# ML estimates for materials that may not exist (not calculations)

When cubic RbF (100)/monoclinic TaON (11-1) is calculated with ML-r2SCAN+rVV10 with HSE06 band edges, the conduction band offset (RbF relative to TaON) is 2.52 eV.